| formula | symmetry | case | functional | γ$_{surf}$ [J/m^2] |
|---|---|---|---|---|
| Ni3Mo2RuSe5O2 | Immm | (001) surface | ML-r²SCAN+rVV10 | 0.3 |
| Ir$_2$Ni$_{13}$ | P$\bar{1}$, No. 2 | (03$\bar{1}$) face | ML-r²SCAN | 2.1 |